These calculated values have been blurred a little, so none is exact

formula	symmetry	case	method	remark	result
4H-silicon carbide	P6_3mc, hexagonal	defect pair of a vanadium-for-Si substitution and the C vacancy	approximate HSE06	-	charge-state transition level (2+/+) referenced to the VBM 0.36 eV
cubic scandium(III) oxide	Ia-3, cubic	Al_Sc–F_O	approximate HSE06	-	charge-state transition level (+/0) under the CBM 0.43 eV
monoclinic aluminium oxide	C2/m, monoclinic	Co_i diffusion, θ-phase, q=0, unpaired electrons: 1	approximate r²SCAN	-	migration energy along [0 1 0] 0.48 eV
BN	F-43m	C on N's site next to a vacancy of B	approximate HSE06	C_N–v_B can rearrange into a lower defect	charge-state transition level (0/−) referenced to the VBM 1.64 eV